Values estimated by a neural network (not calculations):

ML-HSE06 predicts that DyLu₃Hg₄ [Im3̄m] (remark: 4f levels left out) has a predicted band gap of 0.00 eV.
ML-HSE06 predicts that Nd₁₀Pu₂Hf₃S₂₅ [Fd3̄m] (remark: 4f levels left out) has a predicted band gap of 1.60 eV.
ML-HSE06 gives KTmW₂O₈ [P3̄m1] (remark: 4f levels left out) a predicted band gap of 6.23 eV.
ML-HSE06 predicts that Na₂Ag₂Pd₂O [P422] has a predicted band gap of 0.00 eV.
ML-HSE06 predicts that Na₃Ga₂GeRhO₈ [P4̄] has a predicted band gap of 3.58 eV.
ML-HSE06 gives Ta(PO₄)₂ [Pnma] a predicted band gap of 0.06 eV.
ML-HSE06 predicts that Cs₃AcIr₂Te₆ [C2/m] has a predicted band gap of 1.57 eV.
ML-HSE06 gives Tl₃Y₃PaSe₈ [R3̄m] a predicted band gap of 1.85 eV.
ML-HSE06 gives AcTh2TaO8 [I-42m] a predicted band gap of 5.60 eV.
ML-DD-r²SCANH gives Na₃Nd₂Lu₅F₂₄ [I4₁/a] (remark: 4f levels left out) a predicted band gap of 11.21 eV.
ML-DD-RSH-CAM with spin-orbit coupling gives BaCeAs₂ [R3̄m] a predicted band gap of 0.96 eV.
ML-HSE06 predicts that BeGe₂O₅ [Pmma] has a predicted band gap of 4.29 eV.
ML-DD-r²SCANH with spin-orbit coupling gives K₃Ni₂Ge₂Te [P4bm] a predicted band gap of 0.93 eV.
ML-GW (G0W0 from r²SCAN) predicts that NiMnSb₂O₆ [P2₁/c] has a predicted band gap of 2.43 eV.
ML-GW (G0W0 from r²SCAN) gives BaLuHO₂ [Imma] a predicted band gap of 5.06 eV.
ML-HSE06 predicts that Pr₆UO₁₂ [R3̄] (remark: 4f levels left out) has a predicted band gap of 3.74 eV.